Values estimated by a neural network for materials that may not exist (not calculations):

trigonal Y$_{6}$Mg$_{2}$Zr$_{8}$AlIn$_{2}$ (space group P-3m1, no. 164) / ML-r2SCAN meta-GGA / plasma frequency: 1.93 eV
monoclinic C$_{12}$H$_{16}$OSi (space group P2$_{1}$, no. 4) / ML-r2SCAN meta-GGA / mean electron effective mass: 6.0 m_e